Estimates, from a fitted model

Columns: ML-estimated elastic constant C44 [GPa]; ML-estimated Debye characteristic temperature [kelvins]; ML-estimated Young's modulus [GPa]; ML-estimated highest phonon frequency [cm-1]
Sc0.58Mo0.42 is 32.1 290 97 278
CaCu is 15.9 240 37.4 196
Ag0.9Au0.1 is 48.5 220 92 167
Cr0.6Rh0.4 is 110 430 247 280
Zn0.2Fe0.8O is 49.1 450 141 510
Na4Cu9F22 is 25.1 340 59 581
AlAu is 57 250 118 295
Mn2.43Fe0.47Ca0.12Al1.98Si2.4Ge0.6O12 is 93 690 225 1007
KRbSO4 is 11.8 290 36.1 1147
Te3W2 is 16.9 140 44.7 219
HfTePt is 56 230 134 179
NaKWO4 is 18.1 280 45.3 931
SmCdHO2 is 31.3 300 100 1503
La0.47Gd0.53 is 18.7 150 43.5 111
FeH3 is 81 730 220 1753
NiPdCl6 is 19.6 240 38.5 359